Estimates, from a fitted model

Columns: ML-estimated shear modulus [gigapascals]; ML-estimated heat conductivity [W/(m K)]; ML-estimated maximum zone-centre phonon frequency [meV]
Y0.92Ca0.08CrO3: 108 4.01 87.7
Cu0.8Pd0.2Bi2: 17.6 16.1 19.7
HfFe6Si6: 118 4.52 56.8
Ni4Sb9.36Sn2.64: 40.2 18.1 27.3
K0.75Rb0.25F: 15.6 2.59 26.7
Sr3Cu2Ti4O13: 67 2.34 101
Ge3PbSe4S3: 14.1 0.83 49.9
ScPt2 [P6_222]: 81 13.7 31.3
HfNb3: 30.5 20.3 24.8
lead(IV) sulfide (PbS2): 24.9 1.46 58.4
ErMgAsO4: 44.5 2.35 99.9
Ho2PbAl2O7: 90 2.40 94.3
CaB2: 92 53 90.9
ReLu: 54 25.6 20.8
SrAu2(SeO4)4: 14.1 2.37 118
Ru0.8Pt0.2: 162 66 29.8
PPt: 58 19.7 55.4
Na3Sb0.99Sn0.01: 13.1 1.85 24.8
MnCu2Si: 48.0 26.9 35.9
Tb2Fe4SiNi: 54 4.81 43.5
EuFeSn: 31.0 2.75 25.3
Mn0.2325Fe0.6975O: 50 4.98 62.9
Nb3GaB2: 144 33.1 79.9
Y0.1Gd1.9SrAl2O7: 109 3.12 92.6
Zn0.74Fe0.18Mg0.08Al1.85In0.15O4: 96 6.6 99.5
SrDy2Ga2O7 [I4/mmm]: 86 3.14 89.9
BaBi2Sr: 17.1 9.8 15.4
Fe2.925Ca0.081Mg0.0587Mn0.0103Al1.9Si3O12: 94 4.33 125
TaAl6Fe6: 91 6.0 50.1
Sm2Hf2O7: 94 1.96 95.2
Sc3I11Br2: 7.2 0.82 31.9
Te2CS [P6_3/mmc]: 8.2 3.12 140